Estimates for ideal, clean interfaces

| Compound | Functional | Remark | Work of separation [J/m²] |
|---|---|---|---|
| hexagonal CuS(0001) on a tetragonal Rb₂CaH₄(001) substrate | surrogate r²SCAN+rVV10 | this method failed a lab check: work of separation | 0.75 |
| NiAs-type RhTe(10-10) on a rhombohedral NiS(02-21) substrate | surrogate r²SCAN+rVV10 | - | 0.84 |
| hexagonal Cr₂AlC(0001) on an orthorhombic BeSiN₂(100) substrate | surrogate r²SCAN+rVV10 | this method failed a lab check: work of separation | 3.91 |
| hexagonal TiB₂(10-11) on a hexagonal Co(0001) substrate | surrogate r²SCAN+rVV10 | - | 4.66 |
| P63/m Nb3Se4(10-10) on Pnma Ca2SiO4(100) | surrogate r²SCAN+rVV10 | this method failed a lab check: work of separation | 1.1 |
| cubic TiC(100) on a Heusler Co₂MnSn(100) substrate | surrogate r²SCAN+rVV10 | - | 4.75 |
| Ir(111) on SrVO3(110) (cubic perovskite structure) | surrogate r²SCAN+rVV10 | this method has passed no lab check, and failed one on pairs that react | 1.33 |
| P42/mnm ZnF2(101) on Fm-3m PbSe(110) | surrogate r²SCAN+rVV10 | - | 0.48 |
| trigonal ZrTe₂(0001) on a fluorite-type NiSi₂(110) substrate | surrogate r²SCAN+rVV10 | - | 0.39 |
| NiSi(011) (MnP structure) covered by TiAl(101) | surrogate r²SCAN+rVV10 | this method has passed no lab check, and failed one on pairs that react | 3.14 |
| P42/mnm TaO2(100) on P-3m1 Sb2Te(0001) | surrogate r²SCAN+rVV10 | - | 0.25 |
| hexagonal MgB₂(10-10) on a tetragonal MnF₂(101) substrate | surrogate r²SCAN+rVV10 | this method failed a lab check: work of separation | 1.57 |
| monoclinic Co₂Al₉(101) on a tetragonal Cu₂HgSiTe₄(103) substrate | surrogate r²SCAN+rVV10 | this method failed a lab check: work of separation | 1.68 |
| hexagonal WN(10-12) on a L12 NbIr₃(100) substrate | surrogate r²SCAN+rVV10 | - | 6.4 |
| tetragonal WSi₂(001) on a cubic ZnS(110) substrate | surrogate r²SCAN+rVV10 | this method failed a lab check: work of separation | 1.26 |
| cubic SrHg(110) on an orthorhombic Sc₂Te₃(001) substrate | surrogate r²SCAN+rVV10 | this method failed a lab check: work of separation | 1.13 |
| fcc Al(111) on a rhombohedral NaScO₂(10-11) substrate | surrogate r²SCAN+rVV10 | this method failed a lab check: work of separation | 0.98 |
| hexagonal C(0001) on a cubic HfRu(110) substrate | surrogate r²SCAN+rVV10 | - | 1.01 |
| orthorhombic CaNb₂O₄(100) on a cubic CaSe(100) substrate | surrogate r²SCAN+rVV10 | - | 0.69 |
| A15 Nb₃Au(110) on an orthorhombic Y₃Ge₄(001) substrate | surrogate r²SCAN+rVV10 | - | 3.07 |
| trigonal CaMg₂N₂(0001) on a rhombohedral KLuS₂(10-11) substrate | surrogate r²SCAN+rVV10 | - | 0.37 |
| Pt3Sn(111) on V2C(110) (ζ-Fe2N structure) | surrogate r²SCAN+rVV10 | this method has passed no lab check, and failed one on pairs that react | 3.96 |
| orthorhombic ZrSi(010) on a fcc Pt(100) substrate | surrogate r²SCAN+rVV10 | - | 5.07 |
| tetragonal Nb₅Ge₃(110) on a MoSi2-type OsAl₂(101) substrate | surrogate r²SCAN+rVV10 | this method failed a lab check: work of separation | 3.79 |
| zircon-type HfSiO₄(101) on a tetragonal Ca₄As₂O(001) substrate | surrogate r²SCAN+rVV10 | - | 1.52 |
| Pnma PdSi(111) on F-43m GaN(110) | surrogate r²SCAN+rVV10 | this method failed a lab check: work of separation | 2.42 |
| bcc Mo(111) on a δ-Ni₂Si(101) substrate | surrogate r²SCAN+rVV10 | - | 4.14 |
| cubic BeS(111)A on a hexagonal InGaO₃(0001) substrate | surrogate r²SCAN+rVV10 | - | 2.38 |
| NaTl-type LiGa(111) on a bcc Na(111) substrate | surrogate r²SCAN+rVV10 | - | 0.72 |
| Fm-3m Au(111) on R-3m B13C2(01-12) | surrogate r²SCAN+rVV10 | - | 2.83 |
| C15 ScNi₂(110) on a tetragonal Pt₃Ge(112) substrate | surrogate r²SCAN+rVV10 | - | 4.43 |
| cubic Fe(111) on a hexagonal Ta₅N₆(0001) substrate | surrogate r²SCAN+rVV10 | - | 2.68 |